At the ML-HSE06 level, Fr2Na3Br5 in C2/m shows a predicted E_g^dir of 4.97 eV.